Rough figures, taken from calculations and perturbed at random

[approximate HSE06] CuAu-I ordered In0.5Ga0.5As, Zn–vacancy defect pair (Zn_Ga–Va_In), ordered alloy structure (remark: Zn_Ga–v_In(0) can rearrange into a lower defect; the host may rearrange around Zn_Ga–v_In(0); v_In can rearrange into a lower defect): binding energy Eb (energy released on pairing) for EF at midgap = 0.49 eV
[approximate HSE06] beta-Si3N4 (space group P6_3/m, #176), Mg–H defect pair (Mg_Si–H_i): binding energy Eb (energy released on pairing) for Mg_Si′′ + H_i′ → (Mg_Si-H_i)′′′ = -1.09 eV
[approximate HSE06] 4H-SiC (space group P6_3mc, #186), S–vacancy defect pair (S_C–Va_Si) (remark: S_C–v_Si can rearrange into a lower defect): (0/1-) charge transition level above the VBM = 1.37 eV
[approximate r2SCAN] Nb, N interstitial migration: migration barrier for 3D diffusion = 1.36 eV
[approximate r2SCAN] GeO2 (space group P3_121, #152), As interstitial migration, α-quartz, charge state -1: barrier to migration along, but not necessarily only along, [0 0 1] = 1.46 eV
[approximate HSE06] alpha-Al2O3, Hf–vacancy defect pair (Hf_Al–Va_O): binding energy Eb (energy released on pairing) for Hf_Al• + Va_O× → (Hf_Al-Va_O)• = 0.83 eV
[approximate HSE06] InGaZnO4 (space group P2/m, #10), W–vacancy defect pair (W_In–Va_Zn), ordered alloy structure: (1+/0) charge transition level above the VBM = 2.63 eV
[approximate HSE06] C (space group Fd-3m, #227), Be–Ge defect pair (Be_C–Ge_C): binding energy Eb (energy released on pairing) for Be_C′ + Ge_C× → (Be_C-Ge_C)′ = 0.83 eV
[approximate HSE06] monoclinic HfO2 (space group P2_1/c, #14), Ca–F defect pair (Ca_Hf–F_O) (remark: the host may rearrange around Ca_Hf–F_O(+1); the host may rearrange around Ca_Hf(0)): binding energy Eb (energy released on pairing) for Ca_Hf× + F_O• → (Ca_Hf-F_O)• = 0.4 eV
[approximate HSE06] GaAs, B–Ga defect pair (B_Ga–Ga_As) (remark: B_Ga–Ga_As can rearrange into a lower defect): binding energy Eb (energy released on pairing) for EF at the VBM = 0.92 eV
[approximate r2SCAN] ZnTe, vacancy-assisted diffusion of substitutional As on Te sites, charge state +1: migration barrier for 3D diffusion = 2.65 eV
[approximate HSE06] wurtzite GaN (space group P63mc), As on N's site next to Fe on Ga's site: binding energy Eb (energy released on pairing) for As_N• + Fe_Ga× + h⁺ → (As_N-Fe_Ga)•• = 0.85 eV
[approximate HSE06] wurtzite BeO (space group P6_3mc, #186), B–F defect pair (B_Be–F_O) (remark: B_Be–F_O(-3) can rearrange into a lower defect; B_Be–F_O can rearrange into a lower defect): (2-/3-) charge transition level below the CBM = 1.48 eV
[approximate HSE06] ordered Hf0.5Zr0.5O2 (space group Pc, #7), Al–Ta defect pair (Al_Hf–Ta_Hf), ordered alloy structure: binding energy Eb (energy released on pairing) for Al_Hf′ + Ta_Hf′ → (Al_Hf-Ta_Hf)′′ = 0.29 eV
[approximate HSE06] antiferrodistortive SrTiO3, F–La defect pair (F_O–La_Sr) (remark: sensitive to the host's soft mode; the perfect host can distort, which the reference lacks): binding energy Eb (energy released on pairing) for EF at the CBM = -0.57 eV
[approximate HSE06] zincblende Si0.5Ge0.5, B–vacancy defect pair (B_Si–Va_Si), ordered alloy structure (remark: B_Si–v_Si can rearrange into a lower defect; B_Si(-1) can rearrange into a lower defect): binding energy Eb (energy released on pairing) for B_Si′ + Va_Si• → (B_Si-Va_Si)× = 0.47 eV
[approximate HSE06] Sc2O3 (space group Ia-3, #206), Ni interstitial migration, bixbyite, charge state +2, unpaired electrons: 2: migration barrier for 3D diffusion = 1.49 eV
[approximate HSE06] MgO, Ga–Li defect pair (Ga_Mg–Li_Mg): binding energy Eb (energy released on pairing) for neutral pair from neutral constituents = 6.13 eV
[approximate HSE06] SnO2 (space group P4_2/mnm, #136), W interstitial migration, rutile, charge state +3, unpaired electrons: 1 (remark: r2SCAN's barrier changed by +0.36 eV from the smaller supercell to the larger, so it may not be converged in the cell's size; In r2SCAN, at the lowest form, a mostly filled level lies 0.40 eV above the host's conduction edge, so with that method's gap the defect may not hold this charge there): migration energy barrier Em parallel to the (0 0 1) plane = 1.87 eV
[approximate r2SCAN] HfSiO4 (space group I4_1/amd, #141), N interstitial migration, zircon-type, charge state +3: migration barrier for 3D diffusion = 2.53 eV
[approximate HSE06] α-quartz SiO2 (space group P3_221, #154), S–O defect pair (S_O–O_i) (remark: S_O–O_i(+2) has rearranged away from the named sites; the host may rearrange around S_O–O_i(+2); S_O(+2) may not be converged; the host may rearrange around S_O(+2)): binding energy Eb (energy released on pairing) for EF at the VBM = 3.57 eV
[approximate HSE06] AlN, Be–vacancy defect pair (Be_Al–Va_Al) (remark: Be_Al–v_Al can rearrange into a lower defect): (2-/3-) charge transition level above the VBM = 3.22 eV
[approximate r2SCAN] YOF (space group R-3m, #166), P interstitial migration, rhombohedral, charge state -1: migration barrier for 3D diffusion = 1.03 eV
[approximate HSE06] beta-Ga2O3 (space group C2/m), C on O's site next to Sn on Ga's site (remark: C_O–Sn_Ga(+5) may not be converged): binding energy Eb (energy released on pairing) for C_O•••• + Sn_Ga• → (C_O-Sn_Ga)••••• = -1.28 eV